According to ML-r2SCAN+rVV10, La0.74Hf0.26OxNy glass (N/(N+O) = 0.65) (remark: a learned potential made the glass) has a density ρ of 6.98 g/cm3.

According to ML-HSE06, a (001) slab of potassium strontium cerium oxide K2SrCeO4 [P2/m, No. 10] (from the bulk band edges) has an IP of 2.58 eV.

According to ML-r2SCAN+rVV10, amorphous Al66Ti18Si16 oxide (remark: a learned potential made the glass) has a density ρ of 3.17 g/cm3.

According to ML-r2SCAN+rVV10, Mg4Be4ZnCdTe10 [C2, No. 5] has a CBM effective mass of 0.47 m_0.